Rough figures, taken from calculations and perturbed at random

HfO2 (Pca21), N on O's site next to Ta on Hf's site | approximate HSE | (+3/+4) level's depth below the conduction band minimum: 4.8 eV
θ-aluminium oxide, complex of Hf incorporated on the Al sublattice and Mg incorporated on the Al sublattice | approximate HSE | (0/+1) level relative to the valence band maximum: 0.15 eV